Calculated results with some random noise added

baddeleyite-type HfO2, S on O's site next to Ti on Hf's site by approximate HSE06 => pair binding energy (S_O(0) + Ti_Hf(-2) → S_O–Ti_Hf(-2)) 0.48 eV
GaN (space group P63mc), Cu interstitial in the +1 charge state, wurtzite by approximate HSE06 => energy barrier for diffusion (excluding formation) (within the (0 0 1) plane) 1.12 eV
α-quartz SiO2, first-neighbour pair formed by an interstitial O atom and the O_i defect by approximate HSE06 (remark: O_i–O_i(-3) is lower with its parts further apart; O_i–O_i(-3) may not be converged) => -2/-3 level relative to the VBM 7 eV
ZB GaAs, In_Ga-Zn_Ga complex by approximate HSE06 => binding energy when E_F lies at the conduction band's bottom 0.31 eV
Al2O3 (space group R-3c), Hf migration by the interstitial mechanism, corundum, charge +4 by approximate HSE06 (remark: 1 of the search's elastic bands or relaxations gave no result, which could hide a lower path) => activation energy for migration (in all three dimensions) 4.51 eV
4H-SiC (space group P63mc), arsenic replacing a silicon atom paired with a V_C vacancy by approximate HSE06 => pair binding energy (As_Si(+1) + v_C(0) → As_Si–v_C(+1)) 1.93 eV
silicon, Se on Si's site next to interstitial Si by approximate HSE06 (remark: Se_Si–Si_i(0) has rearranged away from the named sites) => binding energy with pair and constituents neutral 3.46 eV
periclase (MgO), complex of Al on the Mg site and N at an O site by approximate HSE06 => transition level for +2/+1 relative to the VBM 0.21 eV
monoclinic ZrO2, Al on the Zr sublattice adjacent to one Si atom in place of a host Zr atom by approximate HSE06 (remark: the host may rearrange around Al_Zr–Si_Zr(+2); the host may rearrange around Al_Zr(+1)) => reaction energy gain for Al_Zr(+1) + Si_Zr(+1) → Al_Zr–Si_Zr(+2) 0.62 eV
cubic Sc2O3 (space group Ia-3), nearest-neighbour pair of a vacancy on the O sublattice and substitutional Zr on the Sc site by approximate HSE06 => binding energy of the complex formed via Zr_Sc(+1) + v_O(+2) → Zr_Sc–v_O(+3) -0.74 eV
bixbyite In2O3 (space group Ia-3), C_O-V_O pair by approximate HSE06 (remark: C_O–v_O(+6) may not be converged; the host may rearrange around C_O(+4)) => binding energy associated with C_O(+4) + v_O(+2) → C_O–v_O(+6) -1.16 eV
rutile GeO2 (space group P42/mnm), 1NN complex of the V_O defect with the V_Ge defect by approximate HSE06 (remark: v_Ge–v_O can rearrange into a lower defect) => transition level above valence band (-1/-2) 2.21 eV
diamond (C), complex of an As atom occupying a C site and substitutional Ge on the C sublattice by approximate HSE06 (remark: As_C–Ge_C(-1) has rearranged away from the named sites; the host may rearrange around As_C–Ge_C(-1)) => defect-pair binding energy for As_C(0) + Ge_C(0) + e⁻ → As_C–Ge_C(-1) -0.15 eV
w-AlN, Sc replacing an Al atom beside Li replacing an Al atom by approximate HSE06 => neutral-state association energy 0.08 eV
zincite (ZnO), one Li atom in place of a host Zn atom and N substituting for O side by side by approximate HSE06 (remark: the host may rearrange around Li_Zn–N_O(+4); a level of Li_Zn(0) may be missing; Li_Zn probably holds its hole too weakly here; the host may rearrange around N_O(+3)) => complex binding energy, Li_Zn(0) + N_O(+3) + h⁺ → Li_Zn–N_O(+4) 2.84 eV